Estimates, from a fitted model

Each compound, then its ML-estimated formation enthalpy [eV/atom]
Fe2TiS5, -0.91
Na2CuGe2O6, -1.80
SnICl, -0.81
cadmium bromide (CdBr), -0.80
AgSn intermetallic, -0.01
magnesium oxide (MgO₆), -0.70
samarium magnesium aluminum sulfide (Sm₃MgAlS₇), -2.04
calcium terbium iron oxide (CaTb₂Fe₂O₇), -2.94